Surrogate-model predictions

Q: What does estimated hybrid DFT (HSE06) give for Ga-site Cu complexed with a F interstitial defect in α-GaN (remark: shallow levels aren't counted)?
A: The (−1/−2) level relative to the valence band maximum is 1.69 eV.

Q: What does ML-hybrid DFT (HSE06) give for S-site Cl complexed with Mo-site Ga in 2H-MoS₂ (remark: shallow levels aren't counted)?
A: The (−1/−2) level relative to the valence band maximum is 0.87 eV.

Q: What does ML-hybrid DFT (HSE06) give for K on Hf's site next to a vacancy of Hf in HfO2 [Pca21] (remark: shallow levels aren't counted)?
A: The (−3/−5) level relative to the valence band maximum is 2.31 eV.

Task: estimate the ML-hybrid DFT (HSE06) result for Ga-site Ba complexed with Ga-site Zr in 3C-GaP (remark: shallow levels aren't counted).
Answer: acceptor ionization energy (0/−1) 2.17 eV

Task: estimate the ML-hybrid DFT (HSE06) result for Ti-site Mn complexed with Ti-site Mo in rutile (TiO₂) (remark: shallow levels aren't counted).
Answer: (+1/0) level relative to the valence band maximum 2.39 eV

Task: estimate the estimated hybrid DFT (HSE06) result for Si-site Ag complexed with Zr-site Be in ZrSiO₄ [#141] (remark: shallow levels aren't counted).
Answer: (+2/+1) level relative to the valence band maximum 0.06 eV

Task: estimate the ML-hybrid DFT (HSE06) result for interstitial H next to interstitial Li in alpha-Al2O3 [R-3c] (remark: shallow levels aren't counted).
Answer: (+2/0) level relative to the valence band maximum 4.89 eV

Task: estimate the ML-predicted hybrid DFT (HSE06) result for a vacancy on the Si sublattice complexed with a K interstitial defect in alpha-quartz SiO₂ [#154] (remark: shallow levels aren't counted).
Answer: acceptor ionization energy (0/−1) 3.03 eV

Q: What does ML-estimated hybrid DFT (HSE06) give for Zn-site Ag complexed with O-site I in wurtzite ZnO [#186] (remark: shallow levels aren't counted)?
A: The (+3/+2) level relative to the valence band maximum is 0.13 eV.

Task: estimate the surrogate hybrid DFT (HSE06) result for a vacancy on the Ga sublattice complexed with a Be interstitial defect in beta-Ga₂O₃ [#12] (remark: shallow levels aren't counted).
Answer: (+2/+1) level relative to the valence band maximum 0.77 eV

Q: What does ML-estimated hybrid DFT (HSE06) give for substitutional Se complexed with a Co interstitial defect in Si-I (remark: shallow levels aren't counted)?
A: The (+1/0) level relative to the valence band maximum is 1.02 eV.

Q: What does ML-predicted hybrid DFT (HSE06) give for S on O's site next to Si on Be's site in wurtzite BeO [P63mc] (remark: shallow levels aren't counted)?
A: The (−2/−4) level relative to the valence band maximum is 9.32 eV.

Q: What does ML-hybrid DFT (HSE06) give for interstitial K next to interstitial vanadium (V, which isn't a vacancy) in 4H-SiC [P63mc] (remark: shallow levels aren't counted)?
A: The (+1/0) level relative to the valence band maximum is 2.47 eV.

Task: estimate the surrogate hybrid DFT (HSE06) result for Si-site Zn complexed with a vacancy on the N sublattice in beta-Si₃N₄ (remark: shallow levels aren't counted).
Answer: (+1/−1) level relative to the valence band maximum 1.25 eV

Q: What does ML-estimated hybrid DFT (HSE06) give for N-site Cl complexed with N-site O in wurtzite AlN (remark: shallow levels aren't counted)?
A: The (+3/+1) level relative to the valence band maximum is 3.8 eV.

Q: What does ML-predicted hybrid DFT (HSE06) give for Hf-site Ge complexed with Hf-site P in HfZrO₄ [#7] (an ordered alloy) (remark: shallow levels aren't counted)?
A: The (−1/−3) level relative to the valence band maximum is 4.52 eV.

Task: estimate the ML-estimated hybrid DFT (HSE06) result for In-site Ga complexed with In-site K in bixbyite In₂O₃ (remark: shallow levels aren't counted).
Answer: (+1/0) level relative to the valence band maximum 0.51 eV